Learned estimates of DFT results for real and hypothetical materials.

Ti₂P₂Se₆ (P4̄m2, No. 115); ML-r2SCAN+rVV10; isotopically pure average lattice thermal conductivity at 300 K (r2SCAN, BTE) 5.1 W/(m·K)
Ag₂BrPO₄ (P1, No. 1); ML-HSE06; predicted electronic band gap 1.57 eV